Crystal & Theory & Remark & Unrelaxed work of adhesion [J/m^2] \\
\hline
Ba3Si on amorphous Al2O3 & ML-DFT-r2SCAN & a learned potential made the glass & 2.27 \\
a-HfO$_{2}$ with a RuY metal gate & ML-DFT-r2SCAN & a learned potential made the glass & 3.25 \\
a-Al$_{2}$O$_{3}$ with a crystalline ScN metal gate & ML-DFT-r2SCAN & a learned potential made the glass & 1.75 \\
ZrNi on amorphous SiO2 & ML-DFT-r2SCAN & a learned potential made the glass & 2.23 \\